Compound & Space group & Theory & Result \\
\hline
CaPdBSe & P4/nmm & ML-r2SCAN & reflectance (λ = 550 nm) 31.2 % \\
Cu$_3$FeIr$_4$ & Pmmm & ML-r2SCAN & average interband dielectric loss factor ε″ over the 800–2500 nm band 70.6 \\
CsCdMnCl$_5$ & C2/c & ML-r2SCAN+U+rVV10 & DOS effective mass m$_d$* of the conduction band 0.46 mₑ \\
BiSb3Te6 & Pm & ML-r2SCAN+D4 & estimated smallest direct gap 0.46 eV \\